Estimates, from a fitted model

# ML-estimated bulk modulus K [GPa]; ML-estimated Debye temperature θ_D [kelvin]; ML-estimated thermal conductivity [W/(m K)]; ML-estimated formation enthalpy per atom [eV/atom]
Al4LaLiO8 = 116 575 2.80 -3.42
CuInSrF7 = 57 332 1.51 -2.91
Mg0.78Fe0.22O = 160 777 10.1 -2.74
cubic Ba0.42Ni4Sb7.9Sn4.1 (Im-3, #204) = 78 267 17.0 -0.27
Y0.51Ce0.49B5.86 = 179 734 41.2 -0.53
F2CoC = 35.7 329 4.03 -1.39
monoclinic Mo2O9SZn (P2_1, #4) = 29.6 302 1.93 -1.76
CaF7LiMg2 = 79 525 3.15 -3.85
Au2Se2(CN2) = 19.7 129 1.93 0.38
ScCl = 38.0 312 3.72 -1.75
HoYb = 21.9 130 9.7 -0.03
Tl1.7Ba0.3Mn2O7 = 175 366 2.49 -1.61
Al2TmO4 = 191 629 7.4 -3.63
Rh9CoHf3 = 232 368 30.8 -0.71
Re0.16Mo0.84B2 = 299 733 38.4 -0.42
Mn0.4Mg0.6AsS = 48.3 300 2.38 -0.84